# Approximate values from a learned model for materials that may not exist (not calculations)

ML-r²SCAN run on HfRuAs2 (P63/mmc) finished: E_coh per atom = 5.23 eV per atom
ML-r²SCAN run on MgTiFeB2 (#107) finished: product of resistivity and electron mean free path along the least favourable axis = 39.7 ×10⁻¹⁶ Ω m²
ML-r²SCAN run on Sr2AlCr3S8 (R-3m), at 300 K finished: frequency at which the normalised accumulated lattice thermal conductivity reaches 90% = 171 cm^-1
ML-r2SCAN+rVV10 run on C13H12Cl2AgN3O3 (#2) finished: electron DOS mass mde = 6.7 m_e